Estimated by a model fitted to DFT

At the ML-predicted r2SCAN level, vacancy-assisted diffusion of substitutional Zn on N sites in NTa (space group P-6m2) (WC-type) shows a migration barrier of 4.66 eV. According to ML-predicted HSE06, an As_Mg-Cd_Mg pair in MgO (space group Fm-3m) has a binding energy (positive if they attract) (As_Mg(-1) + Cd_Mg(-1) → As_Mg–Cd_Mg(-2)) of 0.49 eV. At the surrogate r2SCAN level, vacancy-assisted diffusion of substitutional Ti on Be sites in BeO (space group P6_3mc) (wurtzite, neutral charge state) shows a migration barrier of 2.73 eV. According to surrogate HSE06, a Ca_Hf-N_i pair in m-HfO2 (remark: shallow levels aren't counted) has a transition level above valence band (+3/+1) of 0.55 eV.